Ba2OSe (#62); ML-r2SCAN+rVV10 shifted to the HSE06 gap; α_dir(589 nm): 0.0 per μm
Eu2Rh5Te4 (#69); ML-r2SCAN+U; magnon band width: 2.7 meV
Bi2CsMg4Sb5Sr5 (#20); ML-r2SCAN+rVV10; mean atomic volume: 33.6 Å³ per atom
Mg2TiAl (I4/mmm); ML-DFT-r2SCAN; visible transmittance T_vis at a film thickness of 10 nm: 19.5 %